# Values estimated by a neural network for known or invented materials (not simulated directly)

ML-r2SCAN+rVV10 gives an orthorhombic Cs2S (001)/cubic TiPtSn (110) stack (remark: this method failed a lab check) a separation work of 0.95 J m⁻². ML-r2SCAN+rVV10 gives Sn15.2Al13.3Zn10.5O60.9 glass (remark: a learned potential made the glass) a modulus of elasticity of 130 GPa. an ML model of a dielectric-dependent hybrid + SOC predicts that the CaSnO3/NaTa0.5Sb0.5O3 interface grown on GdScO3(001) (remark: this method failed a lab check) has a valence band offset of the first layer with respect to the second layer of -0.20 eV. ML-DFT (r2SCAN) predicts that orthorhombic LaLuS3 (space group Pnma, orthorhombic) has a hole effective mass mh* of 0.76 m_e. ML-DFT (r2SCAN) gives a Mo3Si contact on InAlP2 (001) an interface energy of 1.08 J m⁻². ML-DFT (r2SCAN) gives Si28.6Ta5O59.8N6.6 glass (remark: a learned potential made the glass) an energy of formation per atom of -2.68 eV per atom. ML-DFT (r2SCAN) gives Y3Ge2B4Rh3 (space group P-6m2) a shear modulus of elasticity of 81 GPa. an ML model of an optimally tuned hybrid with spin-orbit coupling predicts that triclinic Ca2Al2ZnIn4Ge3As12 (space group P-1, triclinic) has a predicted band gap Eg of 1.00 eV. ML-DFT (r2SCAN) gives an AuGa contact on InGaAs2 (110) an interface energy of 0.61 J m⁻². ML-DFT (r2SCAN) predicts that crystalline Ti3Zn on amorphous ZrO2 with 4.5 O/nm² between them (remark: a learned potential made the glass) has a work of adhesion Wad for rigid separation of 4.21 J m⁻². ML-DFT (r2SCAN) predicts that a (118) slab of tetragonal Ag2Zn9Ga (space group P4/mmm, tetragonal) has an E_vac − EF of 4.33 eV. ML-DFT (r2SCAN) predicts that a largely disordered Zr3Ti gate on amorphous HfO2, interfacial oxygen 2 nm⁻² (remark: a learned potential made the glass) has a work of adhesion Wad for rigid separation of 3.97 J m⁻². ML-r2SCAN+rVV10 predicts that Ti21.3Hf12O66.7 glass (remark: a learned potential made the glass) has a ρ of 6.06 g/cm3. ML-r2SCAN on a learned potential's paths gives Va_O migration in triclinic BiMoO4 (space group P-1, triclinic) (ion charge: -2, path: the easiest) a migration barrier of 0.58 eV. ML-r2SCAN+rVV10 with HSE06 band edges predicts that monoclinic CaGa4O7 (100) contacted by orthorhombic NiSi (011) (remark: this method failed a lab check) has a Schottky barrier height for electrons of 0.92 eV. an ML model of a learned potential predicts that amorphous Ge23As28Si12Te30Se7 has a ρ of 4.72 g/cm3. ML-DFT (r2SCAN) gives a dilute Zn dopant in hexagonal In (space group P6_3/mmc, hexagonal) a heat of solution ΔH_sol from the pure element of 0.42 eV. ML-r2SCAN+rVV10 with HSE06 band edges predicts that tetragonal InGaSb2 (112) [zincblende (110)] contacted by cubic LaMg2 (100) (remark: this method failed a lab check) has a Schottky barrier height for electrons of -0.01 eV. ML-r2SCAN+rVV10 with HSE06 band edges gives hexagonal PrBr3 (10-10) on orthorhombic Na3AgO2 (110), lattice match 2 (remark: 4f levels left out) a valence band offset of the film with respect to the substrate of -2.78 eV. ML-r2SCAN+rVV10 predicts that amorphous Ti45Hf31La24 oxide (remark: a learned potential made the glass) has a ρ of 6.30 g/cm3. ML-r2SCAN+rVV10 predicts that monoclinic Ba3In2P4 (space group P2_1/c, monoclinic) has a hole effective mass mh* of 0.79 m_e. ML-r2SCAN and r2SCAN+rVV10 predicts that Li2SnTeS2 (space group Imm2) has a static dielectric constant of 8.4. ML-r2SCAN+rVV10 predicts that a hexagonal Nb4AlC3 (0001)/rhombohedral BaB2O4 (11-20) stack (remark: this method failed a lab check) has a separation work of 0.97 J m⁻². ML-hybrid DFT (HSE06) predicts that a (100) slab of monoclinic BiAs4N2H4Cl2 (space group C2/m, monoclinic) (from the bulk band edges) has an E_vac − E_VBM of 5.35 eV. ML-hybrid DFT (HSE06) predicts that monoclinic YGeO3 (space group C2/m, monoclinic) has an ion-clamped dielectric constant of 3.76. ML-r2SCAN with HSE06 band edges gives a TaRh3 contact on ZnTe (110) (remark: this method failed a lab check) a Schottky barrier height for electrons of 1.09 eV. ML-r2SCAN+rVV10 with HSE06 band edges gives GeS monolayer supported on Y (0001) (remark: this method failed a lab check) a Schottky barrier height for electrons of 1.15 eV. an ML model of a learned potential predicts that Al25.7Mg13.5Si2.9O57.9 glass has a ρ of 2.83 g/cm3. ML-DFT (r2SCAN) gives a (001) slab of monoclinic RhZr2Te6 (space group C2/m, monoclinic) an E_vac − EF of 5.24 eV. ML-DFT (r2SCAN) gives Ta22Ti6.2Si1.5O70.3 glass (remark: a learned potential made the glass) a low-frequency dielectric constant of 19.3. ML-r2SCAN+rVV10 gives a cubic Li (110)/cubic KZnF3 (100) stack (remark: this method failed a lab check) a separation work of 1.84 J m⁻². an ML model of a dielectric-dependent hybrid + SOC gives KTaO3/PbHfO3 on LaAlO3(001) (remark: this method failed a lab check) a conduction band offset of the second layer with respect to the first layer of 0.33 eV.